Properties predicted by machine learning (not calculations):

When migration of the Sr vacancy in RhYSr3O6 (No. 167) (ion charge: 2, path: the easiest) is calculated with ML-r2SCAN on a learned potential's paths, the migration barrier is 1.7 eV.

We ran ML-HSE06 on a learned potential's paths on interstitial Mg (Mg_i) diffusion in MgBa2S3 (No. 62) (ion charge: 2, path: the easiest) and found that its migration barrier is 0.7 eV.

When interstitial Mg (Mg_i) diffusion in MgGeAs2 (No. 122) (ion charge: 2, path: the easiest) is calculated with ML-r2SCAN on a learned potential's paths, the migration barrier is 0.4 eV.

When Cr migration by the vacancy mechanism in Mg2Cr2S5 (P21/c) (charge: 2, path: the easiest) is calculated with ML-HSE06 on a learned potential's paths, the migration barrier is 1.7 eV.

When Ca migration by the interstitial mechanism in Ca2Sn (Fm-3m) (charge: 2, path: the easiest) is calculated with ML-HSE06 on a learned potential's paths, the migration barrier is 0.6 eV.

When migration of the C vacancy in MnC4H4O4·4H2O (No. 2) (ion charge: 2, path: the easiest) is calculated with ML-r2SCAN+U on a learned potential's paths, the migration barrier is 1.3 eV.

When interstitial Co (Co_i) diffusion in CoGeS3 (No. 136) (ion charge: 1, path: the easiest) is calculated with ML-r2SCAN on a learned potential's paths, the migration barrier is 0.9 eV.

When Te migration by the vacancy mechanism in BeTe (F-43m) (charge: -2, path: the easiest) is calculated with ML-r2SCAN on a learned potential's paths, the migration barrier is 2.4 eV.

We ran ML-r2SCAN on a learned potential's paths on migration of the Co vacancy in β-Co (path: the easiest) and found that its migration barrier is 1.1 eV.

We ran ML-r2SCAN on a learned potential's paths on F migration by the interstitial mechanism in ZnF2 (P42/mnm) (charge: -1, path: the easiest) and found that its migration barrier is 0.0 eV.

When migration of the Ti vacancy in Nb10Ti3Ge5 (No. 147) (path: the easiest) is calculated with ML-r2SCAN on a learned potential's paths, the migration barrier is 1.2 eV.

When migration of the Mg vacancy in FeMgB4 (No. 55) (path: the easiest) is calculated with ML-r2SCAN on a learned potential's paths, the migration barrier is 1.3 eV.

We ran ML-r2SCAN+rVV10 on a learned potential's paths on migration of the Se vacancy in Bi2Se3 (No. 166) (ion charge: -2, path: the easiest) and found that its migration barrier is 1.1 eV.

When migration of the Na vacancy in Pd2Sn7MnNa7Cs7 (No. 191) (path: the easiest) is calculated with ML-r2SCAN on a learned potential's paths, the migration barrier is 0.5 eV.

We ran ML-HSE06 on a learned potential's paths on interstitial Na (Na_i) diffusion in Na2O (No. 225) (ion charge: 1, path: the easiest) and found that its migration barrier is 0.4 eV.

We ran ML-HSE06 on a learned potential's paths on interstitial Hf (Hf_i) diffusion in HfAlInO5 (No. 2) (ion charge: 2, path: the easiest) and found that its migration barrier is 1.6 eV.

We ran ML-r2SCAN+rVV10 on a learned potential's paths on migration of the Al vacancy in Sn2Al2O7 (No. 15) (ion charge: 2, path: the easiest) and found that its migration barrier is 2.0 eV.

When migration of the Co vacancy in Co2B (No. 140) (path: the easiest) is calculated with ML-r2SCAN on a learned potential's paths, the migration barrier is 1.5 eV.

When interstitial Sr (Sr_i) diffusion in InSc4Dy4SrS12 (No. 63) (path: the easiest) is calculated with ML-r2SCAN+rVV10 on a learned potential's paths, the migration barrier is 1.4 eV.

We ran ML-HSE06 on a learned potential's paths on Sr migration by the vacancy mechanism in Sr2P2S6 (P21/c) (charge: 2, path: the easiest) and found that its migration barrier is 1.2 eV.

When migration of the Na vacancy in AlCa2NaSe4 (No. 38) (ion charge: 2, path: the easiest) is calculated with ML-r2SCAN on a learned potential's paths, the migration barrier is 0.5 eV.

When migration of the O vacancy in C12H16BrNO3 (No. 2) (ion charge: -2, path: the easiest) is calculated with ML-HSE06 on a learned potential's paths, the migration barrier is 1.1 eV.

We ran ML-r2SCAN on a learned potential's paths on O migration by the vacancy mechanism in Y4MgMn3O12 (P-1) (path: the easiest) and found that its migration barrier is 0.8 eV.

We ran ML-r2SCAN on a learned potential's paths on migration of the Ag vacancy in wurtz-stannite CdAg2GeSe4 (ion charge: 1, path: the easiest) and found that its migration barrier is 0.6 eV.

When Lu migration by the vacancy mechanism in LuMoO4 (C2/c) (charge: 3, path: the easiest) is calculated with ML-r2SCAN+U on a learned potential's paths, the migration barrier is 3.3 eV.

We ran ML-r2SCAN on a learned potential's paths on migration of the Be vacancy in W2PdBeO8 (No. 84) (ion charge: 3, path: the easiest) and found that its migration barrier is 2.1 eV.

We ran ML-HSE06 on a learned potential's paths on migration of the Ca vacancy in In2AlCa2HO9 (No. 8) (ion charge: 2, path: the easiest) and found that its migration barrier is 1.5 eV.

We ran ML-r2SCAN on a learned potential's paths on interstitial Mo (Mo_i) diffusion in Mo2Th2C3 (No. 12) (path: the easiest) and found that its migration barrier is 0.8 eV.

We ran ML-r2SCAN on a learned potential's paths on migration of the Ru vacancy in face-centered cubic Ru (path: the easiest) and found that its migration barrier is 2.0 eV.

When H migration by the vacancy mechanism in IrO(OH) (Pmn21) (charge: -1, path: the easiest) is calculated with ML-HSE06 on a learned potential's paths, the migration barrier is 1.4 eV.

We ran ML-HSE06 on a learned potential's paths on migration of the Ba vacancy in ZnBaO2 (No. 63) (ion charge: 2, path: the easiest) and found that its migration barrier is 1.6 eV.

When In migration by the vacancy mechanism in HfTa8InC6 (Cc) (path: the easiest) is calculated with ML-r2SCAN on a learned potential's paths, the migration barrier is 1.1 eV.